Machine-learning estimates, not calculations

| formula | symmetry | system | method | remark | result |
|---|---|---|---|---|---|
| θ-Al2O3 | - | complex of a Mn atom occupying an Al site and Si in place of one Al atom | surrogate HSE06 | shallow levels aren't counted | transition level above valence band (+1/0) 2.63 eV |
| cubic Y2O3 | Ia-3 | N at an O site paired with interstitial Cu | ML-HSE06 | shallow levels aren't counted | ε(+5/+4) − E_V 0.71 eV |
| alpha-quartz SiO2 | P3221 | Al replacing a Si atom next to Nb at a Si site | ML-predicted HSE06 | shallow levels aren't counted | ε(0/-1) referenced to the valence band edge 5.65 eV |
| crystalline InGaZnO4, with Ga and Zn ordered in rows | - | 1NN complex of N on the O sublattice with the Sc-on-Zn substitution | estimated HSE06 | shallow levels aren't counted | ε(+1/0) above the valence band maximum 1.39 eV |